Q: What does ML-r²SCAN+rVV10 give for C10H12N2O6SZn (space group C2/c)?
A: The predicted Eg is 3.0 eV.

Task: estimate the ML-DFT (r2SCAN) result for Bi25BO40 (space group P23, cubic).
Answer: predicted Eg 2.1 eV